triclinic LiTe<sub>10</sub>Zr<sub>5</sub> in P-1, No. 2, (112) surface plane | ML-r²SCAN | surface energy: 0.2 J/m²
amorphous Ta59Ge30Hf11 oxide | ML-r²SCAN with HSE06's shift (remark: a learned potential made the glass; this method failed a lab check) | predicted Tauc gap: 4.9 eV
Si<sub>0.65625</sub>Ge<sub>0.34375</sub>/Ge interface, pseudomorphic on Ge(110) | ML-HSE06 + spin-orbit coupling (remark: this method failed a lab check) | electron barrier from the first layer into the second: 0.2 eV
rhombohedral Fe<sub>3</sub>Mo<sub>6</sub>Ni<sub>2</sub>O<sub>24</sub>Si in R3, No. 146 | ML-r²SCAN+U | plasma frequency: 0.4 eV
Pa-3 PtP2(100) on F-43m AlSb(100) | ML-r²SCAN+rVV10 with HSE06 band edges | valence offset (film less substrate): -0.2 eV
a-Al<sub>2</sub>O<sub>3</sub> with a MoOs overlayer, with 4.5 O/nm² at the interface | ML-r²SCAN (remark: a learned potential made the glass) | unrelaxed work of separation: 2.2 J/m²
Hg2ZnS3 in Cmc21 | ML-r²SCAN+rVV10 | shear modulus: 19 GPa
orthorhombic Ba<sub>4</sub>O<sub>12</sub>ScSr<sub>4</sub>V in Amm2, No. 38 | ML-r²SCAN | shear modulus: 48 GPa
orthorhombic LuMgRbS<sub>3</sub> in Cmcm, No. 63 | ML-r²SCAN+rVV10 (remark: without LO-TO splitting) | highest zone-center phonon: 402 cm⁻¹
Sr2SnS3 in C2/c, (100) surface | ML-r²SCAN | ionization energy: 4.6 eV
Al<sub>0.125</sub>Ga<sub>0.875</sub>As/Zn<sub>0.375</sub>Cd<sub>0.625</sub>S interface, pseudomorphic on GaAs(110) | ML-HSE06 + spin-orbit coupling (remark: this method failed a lab check) | hole barrier from the first layer into the second: 1.4 eV
(SiO<sub>2</sub>)<sub>0.554</sub>(Y<sub>2</sub>O<sub>3</sub>)<sub>0.205</sub>(SrO)<sub>0.241</sub> glass | ML-HSE06 (remark: a learned potential made the glass) | predicted gap with tail states: 5.5 eV
tetragonal Cs<sub>3</sub>F<sub>14</sub>Mg<sub>3</sub>P<sub>3</sub>Zn<sub>7</sub> in P4/mmm, No. 123 | ML-r²SCAN | formation energy: -2.5 eV per atom
Ge<sub>22</sub>As<sub>32</sub>Sb<sub>19</sub>Te<sub>27</sub> glass (at.%) | ML-r²SCAN with HSE06's shift (remark: a learned potential made the glass; this method failed a lab check) | predicted Tauc gap: 0.4 eV
cubic B<sub>3</sub>Ga<sub>4</sub>Nb<sub>4</sub> in Fm-3m, No. 225 | ML-r²SCAN | formation energy: -0.4 eV per atom
monoclinic Ga<sub>24</sub>O<sub>48</sub>Si<sub>5</sub>Ti in P2/m, No. 10, (101) surface plane | ML-r²SCAN | ionization energy: 8.1 eV
amorphous Ta57Fe43 oxide | ML-r²SCAN+rVV10 (remark: a learned potential made the glass) | density: 6.9 g/cm³
tetragonal cadmium gallium selenide in I-4, No. 82, (100) surface plane | ML-r²SCAN+rVV10 | ionization energy: 6.1 eV
orthorhombic HgMg<sub>2</sub>S<sub>3</sub> in Fdd2, No. 43, (100) surface plane | ML-r²SCAN | surface energy: 0.5 J/m²
NdMg<sub>2</sub>(111) contact to Cu<sub>2</sub>ZnSnSe<sub>4</sub>(100) | ML-r²SCAN+rVV10 with HSE06 band edges (remark: this method failed a lab check; 4f levels left out) | electron barrier: 0.0 eV
a-Al<sub>2</sub>O<sub>3</sub> with a Hf<sub>3</sub>Y overlayer, with 7 O/nm² at the interface | ML-r²SCAN (remark: a learned potential made the glass; this method failed a lab check) | effective work function: 3.2 eV
hexagonal MoZn<sub>2</sub> in P6<sub>3</sub>/mmc, No. 194 | ML-GGA-PBEsol | shear modulus: 97 GPa
SrBe4Zn2B2Se12 in P31, (10-12) surface | ML-r²SCAN+rVV10 | ionization energy: 5.3 eV
Na5Sr3CuSi3O12 in P21 | ML-r²SCAN | formation energy: -2.6 eV per atom
a-HfO<sub>2</sub> with a crystalline NbN overlayer | ML-r²SCAN (remark: a learned potential made the glass; this method failed a lab check) | effective work function: 3.6 eV
BaAg5 in P6/mmm, (30-31) surface | ML-r²SCAN+rVV10 | surface energy: 0.9 J/m²
tetragonal CuLi<sub>3</sub>Mn<sub>4</sub>P<sub>4</sub> in P-42m, No. 111 | ML-r²SCAN | formation energy: -0.7 eV per atom
Fd-3m TiW(111) [bcc (111)] on R-3c Al2O3(0001) | ML-r²SCAN+rVV10 (remark: this method failed a lab check) | work of separation: 2.4 J/m²
bilayer CrIn2S4 | ML-r²SCAN+rVV10 (remark: this method failed a lab check) | work of separation: 0.32 J/m²
Ir(111) on top of PbWO<sub>4</sub>(101) | ML-r²SCAN+rVV10 (remark: this method failed a lab check) | work of separation: 0.7 J/m²
monoclinic B<sub>2</sub>BaO<sub>5</sub>Zn in P2<sub>1</sub>/c, No. 14 | ML-r²SCAN (remark: without LO-TO splitting) | highest zone-center phonon: 1424 cm⁻¹
amorphous Zr34Pb33Hf33 oxide | ML-r²SCAN+rVV10 (remark: a learned potential made the glass) | density: 7.7 g/cm³